{"compound": "monoclinic Mg₄Cu₂In₅", "space_group": "P2/m", "system": "(001) face", "method": "an ML model of the study of adsorption in HSE06+D4 (starting from r2SCAN's structures)", "HSE06-D4 E_ad of H [eV]": 0.06}
{"compound": "Ca2Zn3Cu5O10", "space_group": "Cmc21", "method": "ML-DFT-r2SCAN", "effective mass of electrons [m_0]": 2.20}
{"compound": "rhombohedral Sc₃In", "space_group": "R3̄m", "system": "(101̄1) face", "method": "ML-r2SCAN+rVV10", "WF [eV]": 3.48}
{"compound": "ruthenium dioxide (110)/1L-phosphorene junction", "method": "ML-r2SCAN+rVV10", "unrelaxed W_sep [J/m2]": 2.14}
{"compound": "a-Al₁₆.₄B₁₃.₅Si₁₂.₂O₃₄.₇N₂₃.₁", "method": "ML-r2SCAN+rVV10", "remark": "a learned potential made the glass", "E [GPa]": 136}
{"compound": "Ba3Cd3Si4O14", "space_group": "P1", "method": "ML-DFT-r2SCAN", "heat of formation [eV/atom]": -2.73}
{"compound": "tetragonal CsHfO₂F", "space_group": "P4/mmm", "method": "ML-r2SCAN+rVV10, averaged at 300 K", "average hole effective mass [m_0]": 1.34}
{"compound": "a-Ge-Se-Sb (43 at.% Se and 12 at.% Sb, balance Ge)", "method": "ML-r2SCAN+D3", "remark": "a learned potential made the glass", "estimated band gap excluding tail states [eV]": 1.26}
{"compound": "a-La-Al-Zr-O (cation ratio La:Al:Zr = 51:42:7)", "method": "ML-DFT-r2SCAN", "remark": "a learned potential made the glass", "static k value": 18.5}
{"compound": "film of crystalline MoSn on a-Al₂O₃", "method": "ML-DFT-r2SCAN", "remark": "a learned potential made the glass", "rigid work of separation [J/m2]": 0.62}
{"compound": "film of palladium monogermanide on zinc selenide (110)", "method": "ML-DFT-r2SCAN", "energy per unit interface area [J/m2]": 1.09}
{"compound": "copper(100)/1L-SnO junction", "method": "ML-r2SCAN+rVV10", "unrelaxed W_sep [J/m2]": 1.24}
{"compound": "rhombohedral Rb₃Ta₃HfSe₈", "space_group": "R3̄m", "method": "ML-DFT-HSE06", "estimated energy band gap [eV]": 0.15}
{"compound": "amorphous Al50P30Au20 oxide", "method": "ML-r2SCAN+rVV10", "remark": "a learned potential made the glass", "formation energy [eV/atom]": -2.61}
{"compound": "film of tin on aluminum nitride (0001̄)", "method": "ML-DFT-r2SCAN", "energy per unit interface area [J/m2]": 1.82}
{"compound": "In-doped Ta at 600 K", "method": "ML-DFT-r2SCAN", "free energy of grain boundary segregation [eV]": -0.36}